Machine-learning estimates, not calculations

surrogate r²SCAN+rVV10 gives a Be(0001)/Pt3Ge(101) junction a separation work of 3.47 J/m².
surrogate r²SCAN+rVV10 predicts that a Hf2Si(001)/Nb(100) junction has a separation work of 4.81 J/m².
surrogate r²SCAN+rVV10 gives P4/nmm PrOCl(001) on Pm-3m BaSnO3(100) a separation work of 0.66 J/m².
surrogate r²SCAN+rVV10 predicts that a CoSi2(110)/Rh(110) junction has a separation work of 4.79 J/m².
surrogate r²SCAN+rVV10 predicts that P63/mmc Zr2N2S(0001) on P-6m2 InSe(0001) has a separation work of 0.25 J/m².
surrogate r²SCAN+rVV10 gives a PtCoO2(01-12)/Mg2Si(110) junction (remark: this method failed a lab check: work of separation) a separation work of 2.29 J/m².
surrogate r²SCAN+rVV10 gives a HfRu(100)/Mg(10-11) junction a separation work of 3.56 J/m².
surrogate r²SCAN+rVV10 predicts that a BaSe(100)/GaO2H(100) junction has a separation work of 0.63 J/m².